Crystal, Space group, Functional, Refractive index (RI)
NaP₂F₁₂, P-1, ML-HSE06, 1.377
Cr₄FeAgO₈, Cm, ML-r2SCAN+U and HSE06, 2.27
ZrFeAsO₆, P312, ML-r2SCAN+U and HSE06, 2.17
SrPtTeO6, P312, ML-r²SCAN, 2.02
Cd₇HgTe₈, F-43m, ML-r²SCAN, 2.86
ZrPbO₄, I4₁md, ML-r²SCAN, 2.33
Rb4CuRu2O7, P-1, ML-r2SCAN and HSE06, 1.87
AuAg₄F₇, P-1, ML-HSE06, 1.90
SnRa₂Te₂Se₂, P2₁/m, ML-HSE06, 2.43
BaLaInO4, P21/c, ML-r²SCAN, 2.04
IrNd₂O₅, Cmcm, ML-r²SCAN, 2.61